C16H11N5S2 (P-1, #2), phosphorus replacing nitrogen, Δμ at the growth limit of lowest defect ΔH_f | ML-r2SCAN with HSE06 band edges (remark: further charges may be stable) | formation energy with Fermi level in mid gap: 1.99 eV
platinum vanadium oxide PtV2O6 (C2/c, #15), (021) face | ML-r2SCAN+U+rVV10 | ionization energy: 6.71 eV
cubic lutetium oxide (100) grown on cuprite cuprous oxide (110) | ML-r2SCAN+rVV10 with HSE06 band edges | valence offset (film less substrate): -2.13 eV
copper molybdenum telluride Cu3MoTe4 (P-43m, #215), (111) face | ML-r²SCAN | adsorption energy of O by r2SCAN: 0.10 eV
indium cobalt phosphide In3Co20P6 (Fm-3m, #225) | ML-r²SCAN | mean linear thermal expansion at 300 K: 13.1 ppm/K
GaCo/a-HfO2 interface | ML-r²SCAN (remark: a learned potential made the glass; this method failed a lab check) | effective work function: 3.96 eV
Sb2Te2O (P-3m1, #164), temperature: 300 | ML-r2SCAN+rVV10 | mean lattice thermal conductivity with one isotope of each element at 300 K by the Boltzmann equation in r2SCAN: 1.94 W/(m K)
Ba2YCrO5 (P21/c) | ML-r²SCAN | bulk modulus: 98 GPa
Bi3Tl5O12 (C2/m), (11-2) surface, from the bulk band edges | ML-HSE06 | ionization energy: 6.41 eV
intermetallic BaZnSn (P63/mmc, #194), Sn_Zn–Zn_Sn double antisite, charge: 0 | ML-r²SCAN | energy to exchange two nearby atoms: 0.89 eV
amorphous Si48Y36Al16 oxynitride with 30% N | ML-r2SCAN+rVV10 (remark: a learned potential made the glass) | Young's modulus: 123 GPa
non-crystalline Al-Si-Ta-O (cation ratio Al:Si:Ta = 43:40:17) | ML-r²SCAN (remark: a learned potential made the glass) | formation energy: -2.99 eV/atom
CsBaBO3 (P21/c, #14), (100) face, from the bulk band edges | ML-r²SCAN | ionization energy: 3.95 eV
amorphous Ga1O1.29N0.14 on 3C-SiC | ML-r2SCAN with hybrid band edges (remark: a learned potential made the glass; this method failed a lab check) | electron barrier: -0.22 eV
amorphous Fe90Ge10 oxynitride with 50% N | ML-r²SCAN (remark: a learned potential made the glass) | static dielectric constant: 16.7
BiSbTeS2 (Pnma) | ML-r2SCAN+D4 | shear modulus: 12.8 GPa
Zr4SiC2 (I4/mmm, #139), (114) face | ML-r²SCAN | surface energy: 1.80 J/m2
C impurity in Ni at T = 500 K | ML-r²SCAN | free energy of segregation to grain boundaries: -0.82 eV
HfGe15H64 (P1, #1), (011) face | ML-r2SCAN+rVV10 | surface energy: 0.06 J/m2
non-crystalline Se-Sb-Si (40 at.% Sb and 8 at.% Si, balance Se) | an ML model of a learned potential | density: 4.85 g/cm³
amorphous Ga2Hf2O7 on InAlAs2 | ML-r2SCAN with hybrid band edges (remark: a learned potential made the glass; this method failed a lab check) | electron barrier: 0.98 eV
aluminum molybdenum selenide AlMo4Se8 (F-43m, #216) | ML-r2SCAN+rVV10 | bulk modulus: 85 GPa
titanium niobium nitride Ti4NbN4 (I4/m, #87), (001) face | ML-r²SCAN | work function: 3.00 eV
crystalline Nb3V on amorphous HfO2 | ML-r²SCAN (remark: a learned potential made the glass; this method failed a lab check) | effective work function: 3.78 eV
ML zirconium trisulfide on a PdBi2 electrode | ML-r2SCAN+rVV10 | unrelaxed work of separation: 0.36 J/m²
Ba2BiO4 (C2) | ML-r²SCAN (remark: without LO-TO splitting) | top optical phonon: 523 cm-1
aluminum fluoride (10−10) (rhombohedral trifluoride structure) covered by CuZn (110) | ML-r2SCAN+rVV10 (remark: this method failed a lab check) | work of separation: 0.21 J/m²
scandium/a-ZrO2 interface, with 4.5 O/nm² at the interface | ML-r²SCAN (remark: a learned potential made the glass; this method failed a lab check) | effective work function: 3.48 eV
Sn3Sb2Te3 (R3m), (01-12) surface | ML-r2SCAN+rVV10 | surface energy: 0.42 J/m2
Cs4As9S9 (P-1, #2), (1-11) face, from the bulk band edges | ML-HSE06 | ionization energy: 5.07 eV
a-Sc0.6Sn0.4O1.7/ML molybdenum disulfide | ML-r2SCAN with hybrid band edges (remark: a learned potential made the glass; this method failed a lab check) | electron barrier: 0.92 eV
In0.3125Ga0.6875As0.3125Sb0.6875–indium arsenide heterointerface on a (110) InAs substrate | ML-HSE06 + SOC (remark: this method failed a lab check) | hole barrier from the first layer into the second: 0.51 eV